compound  functional  remark  predicted Tauc gap [eV]
indium zinc tellurium tungsten oxide glass (Zn/(In+Zn+Te+W) = 0.33, Te/(In+Zn+Te+W) = 0.14, W/(In+Zn+Te+W) = 0.07)  ML-r²SCAN with HSE06's shift  a learned potential made the glass; this method failed a lab check  2.9
silicon tantalum oxide glass (Si<sub>0.87</sub>Ta<sub>0.13</sub>O<sub>2.065</sub>)  ML-r²SCAN with HSE06's shift  a learned potential made the glass; this method failed a lab check  5.8